Estimated by a model fitted to DFT

When a cobalt–fluorine defect pair (Coᵢ–Fᵢ) in baddeleyite-type HfO₂ is calculated with ML-estimated HSE06 (remark: shallow levels aren't counted), the (+/0) defect level above the top of the valence band is 3.04 eV.

When migration of the platinum interstitial in bixbyite In₂O₃ (net charge 0) is calculated with ML-estimated HSE06, the migration barrier is 1.49 eV.

We ran surrogate r2SCAN on the selenium–vacancy pair moving on the silicon sublattice in Si (doubly positive) and found that its migration barrier is 1.57 eV.

We ran estimated HSE06 on an indium–lithium defect pair (In_Ga–Li_Ga) in GaAs and found that its association energy (EF at the VBM, energy released on pairing) is 0.05 eV.

We ran estimated HSE06 on a lithium–lithium defect pair (Liᵢ–Liᵢ) in Ge (remark: shallow levels aren't counted) and found that its (2+/0) defect level below the bottom of the conduction band is 0.12 eV.

When Li on Ti's site next to Lu on Ti's site in anatase TiO2 (I41/amd) is calculated with ML-HSE06 (remark: shallow levels aren't counted), the (-/2-) defect level above the top of the valence band is 1.47 eV.

We ran ML-estimated HSE06 on an arsenic–indium defect pair (As_Sn–In_Sn) in alpha-SnO (P4/nmm, no. 129) and found that its association energy (neutral defects, energy released on pairing) is 0.83 eV.

When a tungsten–vacancy defect pair (W_Ga–Va_O) in beta-Ga₂O₃ is calculated with ML-estimated HSE06, the association energy (EF at midgap, energy released on pairing) is -0.89 eV.

When Cl migration by the interstitial mechanism in MoS2 (P63/mmc) (bulk 2H, charge -1) is calculated with surrogate HSE06, the migration barrier is 1.02 eV.

We ran ML-estimated r2SCAN on migration of the arsenic interstitial in monoclinic ZrO₂ (singly positive) and found that its migration barrier is 2.72 eV.

When a tantalum–gallium defect pair (Ta_Ga–Gaᵢ) in GaN is calculated with ML-HSE06 (remark: shallow levels aren't counted), the (+/0) defect level above the top of the valence band is 3.04 eV.

We ran ML-HSE06 on B migration by the interstitial mechanism in AlN (P63mc) (wurtzite, charge +1) and found that its migration barrier is 1.31 eV.

We ran ML-HSE06 on a fluorine–copper defect pair (F_O–Cuᵢ) in cubic Sc₂O₃ (Ia-3, no. 206) (remark: shallow levels aren't counted) and found that its (0/2-) defect level above the top of the valence band is 5.31 eV.

When a carbon–zinc defect pair (C_O–Zn_La) in A-La₂O₃ is calculated with surrogate HSE06 (remark: shallow levels aren't counted), the (-/2-) defect level below the bottom of the conduction band is 1.85 eV.

When a magnesium–yttrium defect pair (Mg_In–Y_In) in InP is calculated with ML-estimated HSE06, the association energy (Mg_In (q = -1) + Y_In (q = 0) ⇌ (Mg_In–Y_In) (q = -1), energy released on pairing) is 0 eV.

We ran estimated HSE06 on a pair made of bismuth on a lattice site and a vanadium interstitial in cubic diamond (C) and found that its association energy (EF at the VBM, energy released on pairing) is -1 eV.

We ran ML-HSE06 on a carbon–zinc defect pair (C_O–Zn_Al) in theta-Al₂O₃ and found that its association energy (neutral defects, energy released on pairing) is 2.18 eV.

When B on Si's site next to K on Si's site in beta-Si3N4 (P63/m) is calculated with ML-predicted HSE06 (remark: shallow levels aren't counted), the (0/-) defect level below the bottom of the conduction band is 4.33 eV.

We ran surrogate r2SCAN on the hafnium–vacancy pair moving on the zinc sublattice in ZnTe (doubly negative) and found that its migration barrier is 1.52 eV.

When a tungsten–iron defect pair (W_Cd–Feᵢ) in CdTe is calculated with ML-HSE06, the association energy (W_Cd (q = 0) + Feᵢ (q = 0) ⇌ (W_Cd–Feᵢ) (q = 0), energy released on pairing) is 0.35 eV.

When a beryllium–rhenium defect pair (Be_Si–Re_Hf) in hafnon (HfSiO₄) is calculated with ML-HSE06, the association energy (Be_Si (q = -2) + Re_Hf (q = -3) ⇌ (Be_Si–Re_Hf) (q = -5), energy released on pairing) is -1.73 eV.

When a beryllium–nickel defect pair (Beᵢ–Niᵢ) in 4H-SiC is calculated with ML-HSE06 (remark: shallow levels aren't counted), the (0/-) defect level above the top of the valence band is 2.98 eV.

When migration of the cobalt interstitial in rutile GeO₂ (singly positive) is calculated with ML-r2SCAN, the migration barrier is 0.58 eV.

We ran estimated HSE06 on a carbon–iron defect pair (C_O–Fe_Si) in α-quartz SiO₂ and found that its association energy (C_O (q = 0) + Fe_Si (q = 0) ⇌ (C_O–Fe_Si) (q = 0), energy released on pairing) is 2.6 eV.